YBiCo2Se5 in P4/nmm, No. 129, neutral vacant bismuth site, bismuth-rich environment; ML-r²SCAN+rVV10; formation enthalpy 0.98 eV
thorium in P21/m, No. 11, neutral single vacancy, thorium-rich environment; ML-r2SCAN; formation enthalpy 1.90 eV
C17H15N7O in P-1, No. 2, neutral vacant oxygen site, oxygen-rich environment; ML-HSE06; formation enthalpy 2.91 eV
Cr4CuS2 in P63/mmc, No. 194, neutral vacant copper site, copper-rich environment; ML-r2SCAN; formation enthalpy 0.71 eV
SrB2S3O13 in Pnma, No. 62, neutral vacant oxygen site, oxygen-rich environment; ML-r2SCAN; formation enthalpy 2.55 eV
CaBe2N2 in P-3m1, No. 164, neutral vacant nitrogen site, nitrogen-rich environment; ML-r2SCAN; formation enthalpy 5.12 eV
Pb3Fe3O10 in I-4m2, neutral O vacancy, O-rich; ML-r2SCAN; formation enthalpy 0.59 eV
CdV4O9 in I222, No. 23, neutral vacant oxygen site, oxygen-rich environment; ML-r2SCAN; formation enthalpy 3.95 eV
Sc2InSe in P63/mmc, No. 194, neutral vacant indium site, indium-rich environment; ML-r2SCAN; formation enthalpy 2.26 eV
BiSbS in P3m1, neutral S vacancy, S-rich; ML-r²SCAN+D4; formation enthalpy 1.64 eV
CuAlSnS4 in I-4, neutral S vacancy, S-rich; ML-r²SCAN+rVV10; formation enthalpy 2.06 eV
CdLaMnNbO6 in Pc, No. 7, neutral vacant oxygen site, oxygen-rich environment; ML-r2SCAN; formation enthalpy 4.93 eV
Li4MgGe2Se7 in Cc, No. 9, neutral vacant selenium site, selenium-rich environment; ML-r²SCAN+rVV10; formation enthalpy 1.65 eV
Pb3BiAuS5 in Cm, No. 8, neutral vacant bismuth site, bismuth-rich environment; ML-r²SCAN+rVV10; formation enthalpy 2.55 eV
Li8Cd2As2Se3 in R-3m, No. 166, neutral vacant selenium site, selenium-rich environment; ML-r²SCAN+rVV10; formation enthalpy 4.98 eV
LuZn8Co15S32 in R3m, neutral Zn vacancy, Zn-rich; ML-r²SCAN+rVV10; formation enthalpy 2.63 eV
VAuO(GeO4)2 in P4/ncc, No. 130, neutral vacant gold site, gold-rich environment; ML-r²SCAN+U; formation enthalpy 5.05 eV
Pd4Au3In4 in Immm, neutral Pd vacancy, Pd-rich; ML-r2SCAN; formation enthalpy 0.73 eV
Sc5Pd2Zr in I4/mcm, No. 140, neutral vacant palladium site, palladium-rich environment; ML-r2SCAN; formation enthalpy 2.78 eV
Ba2MnB6O12 in R-3, No. 148, neutral vacant boron site, boron-rich environment; ML-r²SCAN+U; formation enthalpy 7.15 eV
BaCaSn in Pnma, No. 62, neutral vacant calcium site, calcium-rich environment; ML-r²SCAN+rVV10; formation enthalpy 2.47 eV
PtY3O6 in P-31c, neutral Pt vacancy, Pt-rich; ML-r2SCAN; formation enthalpy 0.59 eV
ordered LaAu2In1.5Al0.5 in P-4m2, No. 115, neutral vacant gold site, gold-rich environment; ML-r2SCAN; formation enthalpy 1.23 eV
Ba3Y2Cr2P2O5 in I4/mmm, No. 139, neutral vacant chromium site, chromium-rich environment; ML-r2SCAN; formation enthalpy 1.38 eV
KAlGe3O8 in P-1, No. 2, neutral vacant oxygen site, oxygen-rich environment; ML-r²SCAN+U; formation enthalpy 3.52 eV
Ca5Mg2ZnNi3Sn3 in P4mm, No. 99, neutral vacant zinc site, zinc-rich environment; ML-r2SCAN; formation enthalpy 0.90 eV
YGe3 in Cmcm, neutral Y vacancy, Y-rich; ML-r2SCAN; formation enthalpy 4.23 eV
NaHf4Sn5 in Immm, No. 71, neutral vacant tin site, tin-rich environment; ML-r2SCAN; formation enthalpy 1.33 eV
Li2CdIn in Fm-3m, No. 225, neutral vacant lithium site, lithium-rich environment; ML-r2SCAN; formation enthalpy 0.91 eV
Y6Ti23P in Fm-3m, No. 225, neutral vacant yttrium site, yttrium-rich environment; ML-r2SCAN; formation enthalpy 2.21 eV
Th4AgGe2Si3 in R-3m, No. 166, neutral vacant thorium site, thorium-rich environment; ML-r2SCAN; formation enthalpy 4.01 eV
Rh2Ga9 in Pc, neutral Rh vacancy, Rh-rich; ML-r2SCAN; formation enthalpy 2.56 eV